1L ZrS₂/ZrSiTe interface | ML-r2SCAN+rVV10 | unrelaxed work of separation 0.26 J/m²
Na2ZnGe5O12 in R3, Dy on Na's site, in the growth that favours it most | ML-r2SCAN with HSE06 band edges (remark: further charges may be stable) | formation energy with Fermi level in mid gap -0.48 eV
BaSe2 in I4/mmm | ML-r2SCAN+rVV10 | mean electron mass 0.38 m_e
Ca2In2PaTe6 in P-1 | ML-r2SCAN+rVV10 | predicted band gap 0.39 eV
ordered Mg₀.₅Zn₀.₅S in P-4m2, Li replacing Zn | ML-r2SCAN with HSE06 band edges (remark: further charges may be stable) | transition level above valence band (0/-1) 0.78 eV
SrZr0.75Sn0.25O3/YInO3 on SrTiO3(001) | an ML model of a dielectric-dependent hybrid + spin-orbit coupling (remark: this method failed a lab check) | electron barrier from the first layer into the second -0.74 eV
CsRbPdSe2 in Imm2 | ML-r2SCAN+rVV10 | mean electron mass 0.90 m_e
Nb(110) in contact with La-terminated La₂SiO₅(010) (X1 oxyorthosilicate structure) | ML-r2SCAN+rVV10 with HSE06 band edges | electron barrier 1.73 eV
zinc hafnium oxide (Zn₂Hf₇O₁₆) in P-1 | ML-G0W0 with spin-orbit coupling | predicted band gap 5.90 eV
glassy Ca₁₉.₁Ta₁₇.₆O₆₃.₂ | ML-r2SCAN with HSE06's shift (remark: a learned potential made the glass; this method failed a lab check) | predicted Tauc gap 5.16 eV
dysprosium silver sulfide (DyAgS₂) in Pnma | ML-DFT (r2SCAN) | electronic permittivity 6.63
TiPt3 on Ge(110) | ML-r2SCAN with HSE06 band edges (remark: this method failed a lab check) | electron barrier 0.57 eV
In₀.₂₅Ga₀.₇₅As₀.₆₈₇₅P₀.₃₁₂₅–GaAs₀.₇₅P₀.₂₅ heterointerface (substrate: GaAs₀.₂₅P₀.₇₅(001)) | ML-HSE06 + spin-orbit coupling (remark: this method failed a lab check) | hole barrier from the first layer into the second 0.08 eV
SrFe2C2 in Fddd, (013) surface | ML-DFT (r2SCAN) | adsorption energy of F by r2SCAN -2.35 eV
InP(110) deposited on BaCu₂S₂(100) | ML-r2SCAN+rVV10 (remark: this method failed a lab check) | work of separation 1.14 J/m²
HgCrO3F2 in P21/m | ML-DFT (r2SCAN) | hole mass 3.23 m_e